Machine-learning estimates, not calculations

| compound | method | remark | work of separation [J/m²] |
|---|---|---|---|
| Fm-3m Ac(111) on Pmn21 Cu2CdSiS4(110) | ML-r2SCAN+rVV10 | this method failed a lab check: work of separation | 1.38 |